| Crystal | Symmetry | Theory | Predicted band gap [eV] |
|---|---|---|---|
| BaRh₄MgY₂ | R-3m, #166 | ML-DFT-r2SCAN | 0.00 |
| CuAl₂O₄ (copper aluminate) | I-4, #82 | ML-DFT-r2SCAN | 1.00 |
| Ca3Mg7Au4 | C2/m | ML-DFT-r2SCAN | 0.00 |
| Sb2H10C8N3O4F11 | P1 | ML-r2SCAN+rVV10 | 4.09 |
| La₈Te | P-62m, #189 | ML-optB86b-vdW | 0.00 |
| NiMnBa₂C₄ | P4₁, #76 | ML-r2SCAN+rVV10 | 0.13 |
| SrMgSnS4 | P31 | ML-DFT-r2SCAN | 2.75 |
| ThMg₃F₁₀ | Cmcm, #63 | ML-DFT-r2SCAN | 7.42 |